Calculated results with some random noise added

When Y on the Hf sublattice in the first coordination shell of substitutional Ti on the Hf site in monoclinic HfO2 is calculated with approximate HSE06 (remark: the host may rearrange around Ti_Hf–Y_Hf(+1)), the +1/0 thermodynamic level below the CBM is 5.82 eV. We ran approximate HSE06 on O at a site normally held by N directly beside N occupying one B site in h-BN (P63/mmc) (remark: some electrons of N_B–O_N(-2) may be the host's own) and found that its depth of the -1/-2 level below the CBM is 0.85 eV. When the 1NN complex of the Si monovacancy with Zr substituting for Si in α-quartz SiO2 is calculated with approximate HSE06 (remark: Zr_Si–v_Si(-2) can rearrange into a lower defect; Zr_Si–v_Si(-2) may not be converged; Zr_Si–v_Si(-4) can rearrange into a lower defect; Zr_Si–v_Si(-4) has rearranged away from the named sites; Zr_Si–v_Si(-4) may not be converged; Zr_Si–v_Si can rearrange into a lower defect), the ε(-2/-4) measured down from the conduction band edge is 2.28 eV. When N at a site normally held by O next to substitutional Si on the Sc site in bixbyite Sc2O3 is calculated with approximate HSE06, the transition level below conduction band (+3/+2) is 3.96 eV. When the P_Si-F_i complex in zinc-blende SiGe (an ordered alloy) is calculated with approximate HSE06 (remark: P_Si–F_i(+2) can rearrange into a lower defect), the ε(+2/0) measured down from the conduction band edge is 0.86 eV. When the nearest-neighbour configuration of P at a site normally held by Si and the P-on-Si substitution in Si2N2O (Cmc21) is calculated with approximate HSE06, the 0/-2 thermodynamic level below the CBM is 1.01 eV. When Nb on Ti's site in rutile TiO2 is calculated with approximate HSE06 (remark: sensitive to the host's soft mode), the E_C − ε(+1/0) is 0.4 eV. We ran approximate HSE06 on Ca on Al's site next to Ca on Al's site in wurtzite AlN and found that its energy of the -1/-2 transition below the conduction band bottom is 3.18 eV. We ran approximate HSE06 on the nearest-neighbour pair of the Sn-on-C substitution and the C interstitial in diamond (remark: Sn_C–C_i(+1) may not be converged; Sn_C–C_i(0) may not be converged) and found that its +1/0 thermodynamic level below the CBM is 4.52 eV. We ran approximate HSE06 on the Ge-on-La substitution paired with one H atom in an interstitial position at nearest-neighbour distance in hexagonal La2O3 (P-3m1) (remark: the host may rearrange around Ge_La–H_i(-2); some electrons of Ge_La–H_i(-3) may be the host's own; the host may rearrange around Ge_La–H_i(-3)) and found that its charge transition level (-2/-3) below the conduction band minimum is 0.22 eV. When a complex of one Ca atom in place of a host Al atom and the Ca-on-Al substitution at nearest-neighbour separation in α-Al2O3 is calculated with approximate HSE06, the transition level below conduction band (-1/-2) is 5.67 eV.